Estimated by a model fitted to DFT

TaN(10-10) (P-6m2)/AgBr(100) (Fm-3m) interface | surrogate r2SCAN+rVV10 (remark: this method failed a lab check: work of separation) | work of separation W_sep: 0.64 J m-2
SrPd5(11-21) (P6/mmm)/P(010) (Cmce) interface | surrogate r2SCAN+rVV10 (remark: this method failed a lab check: work of separation) | work of separation W_sep: 2.05 J m-2
La(111) on LaInO3(010) (orthorhombic perovskite structure) | surrogate r2SCAN+rVV10 (remark: this method failed a lab check: a work of adhesion's change between two substrates) | work of separation W_sep: 3.94 J m-2
Al(111) (Fm-3m)/NiAs(10-10) (P63/mmc) interface | surrogate r2SCAN+rVV10 | work of separation W_sep: 1.64 J m-2